Output of a DFT surrogate for known or invented materials.

triclinic K24Mo11O45 (P1, no. 1) / ML-DFT (r2SCAN) / mh*: 48 m₀
AlCoNi (Amm2) / ML-r²SCAN+rVV10 / formation energy per atom: -0.31 eV per atom
trigonal ordered In0.5Al1.5S3 (P3_1, no. 144) / ML-DFT (r2SCAN) (remark: without LO-TO splitting) / highest Γ-point phonon frequency: 502 cm^-1
film of RuAl(110) on NaTaO3(010) / ML-r²SCAN+rVV10 with HSE06 band edges / Schottky barrier Φn: 0.36 eV